Machine-learning estimates, not calculations

With ML-estimated r²SCAN+rVV10, we obtain for Th(100) (Fm3̄m) on WP₂(010) (Cmc2₁) a separation work of 3.05 J/m2.
With ML-estimated r²SCAN+rVV10, we obtain for DyH₂(110) (Fm3̄m) on TiTc(110) (Pm3̄m) a separation work of 2.37 J/m2.
Calculations on HoHg(100) (Pm3̄m) on K₂PtCl₄(201) (P4/mmm) with ML-estimated r²SCAN+rVV10 (remark: this method failed a lab check: work of separation) yield a separation work of 1.87 J/m2.
Calculations on AlInN₂(110) (Pmc2₁) [wurtzite (10-10)] on BaMoO₄(101) (I4₁/a) with ML-estimated r²SCAN+rVV10 yield a separation work of 1.11 J/m2.
With ML-estimated r²SCAN+rVV10, we obtain for Fm-3m Ag(111) on Pm-3m HfIr3(111) a separation work of 3.31 J/m2.
With ML-estimated r²SCAN+rVV10, we obtain for a Pd(001) coating on BeO(112̄0) (remark: this method failed a lab check: a work of adhesion's change between two substrates) an ideal work of separation (W_sep) of 0.87 J/m2.
Calculations on P42/nmc HfO2(001) on Pnma SrHfO3(010) with ML-estimated r²SCAN+rVV10 yield a separation work of 1.86 J/m2.
With ML-estimated r²SCAN+rVV10, we obtain for Pd₇Se₄(100) (P2₁2₁2) on TaAs(001) (I4₁md) a separation work of 3.56 J/m2.
Calculations on Cr(111) (Im3̄m) on NbO(100) (Pm3̄m) with ML-estimated r²SCAN+rVV10 yield a separation work of 3.62 J/m2.
With ML-estimated r²SCAN+rVV10, we obtain for Tb(0001) (P6₃/mmc) on YIr₂(111) (Fd3̄m) a separation work of 4.05 J/m2.
With ML-estimated r²SCAN+rVV10, we obtain for Cmce CoGe2(111) on R-3c Zr3O(10-11) a separation work of 3.32 J/m2.
With ML-estimated r²SCAN+rVV10, we obtain for RbF(100) (Fm3̄m) on TlInSe₂(110) (I4/mcm) a separation work of 0.24 J/m2.
With ML-estimated r²SCAN+rVV10, we obtain for Zr(0001) (P6₃/mmc) on Ti₄O₅(101) (I4/m) a separation work of 3.28 J/m2.
With ML-estimated r²SCAN+rVV10, we obtain for Y₃TaO₇(100) (C222₁) on Ca₂Nb₂O₇(110) (Fd3̄m) a separation work of 2.47 J/m2.
With ML-estimated r²SCAN+rVV10, we obtain for Fm-3m InTe(111) on Pm-3m Ni3Ge(111) a separation work of 1.92 J/m2.
Calculations on CaIn₂P₂(101̄0) (P6₃/mmc) on RbLuS₂(101̄4) (R3̄m) with ML-estimated r²SCAN+rVV10 yield a separation work of 0.5 J/m2.
With ML-estimated r²SCAN+rVV10, we obtain for Be(101̄0) (P6₃/mmc) on KF(100) (Fm3̄m) (remark: this method failed a lab check: work of separation) a separation work of 0.64 J/m2.
With ML-estimated r²SCAN+rVV10, we obtain for PtSb(101̄1) (P6₃/mmc) on CuI(100) (F4̄3m) (remark: this method failed a lab check: work of separation) a separation work of 0.84 J/m2.
Calculations on Pm-3m NiAl(110) on Fd-3m MgAl2O4(110) with ML-estimated r²SCAN+rVV10 (remark: this method failed a lab check: work of separation) yield a separation work of 1.42 J/m2.
With ML-estimated r²SCAN+rVV10, we obtain for I4/mcm Ta2B(101) on Cmcm CaTi2O4(010) a separation work of 3.1 J/m2.
With ML-estimated r²SCAN+rVV10, we obtain for Cmcm NiB(110) on Fm-3m HfO2(110) (remark: this method failed a lab check: work of separation) a separation work of 1.44 J/m2.
Calculations on a Pt(111) coating on LiGaO₂(100) with ML-estimated r²SCAN+rVV10 (remark: this method failed a lab check: a work of adhesion's change between two substrates) yield an ideal work of separation (W_sep) of 2 J/m2.
With ML-estimated r²SCAN+rVV10, we obtain for P42/mnm SnO2(101) on C2/c CaGa4O7(100) a separation work of 2.19 J/m2.
Calculations on SrNbO₃(100) (Pnma) on Pt(100) (Fm3̄m) with ML-estimated r²SCAN+rVV10 yield a separation work of 3.76 J/m2.